crystal, method, remark, Schottky barrier to the conduction band [eV]
SiGe(100) contacted by Ti2Ga3, ML-r2SCAN with HSE06 band edges, this method failed a lab check, 0.51